C₂₂H₄₂ [P1̄] | ML-r²SCAN+rVV10 | valence-band hole effective mass 6.5 mₑ
Ca₂As₂O₇ [P1̄] | ML-r²SCAN+U | valence-band hole effective mass 10.0 mₑ
K₂Ba₅Nb₈O₂₆ [Cm] | ML-DFT-r2SCAN | valence-band hole effective mass 3.23 mₑ
B3AlO6 [C2] | ML-DFT-r2SCAN | valence-band hole effective mass 4.0 mₑ